Rough figures, taken from calculations and perturbed at random

According to approximate HSE, the B_{Si}-F_{i} complex in 4H-silicon carbide (remark: B_Si–F_i can rearrange into a lower defect) has a complex binding energy (isolated defects minus complex) for B_{Si} (q = -1) + F_{i} (q = +1) ⇌ (B_{Si}–F_{i}) (q = 0) of 1.77 eV.

According to approximate HSE, C on O's site next to N on O's site in HfO2 [Pca21] has a complex binding energy (isolated defects minus complex) for neutral pair from neutral constituents of 2.61 eV.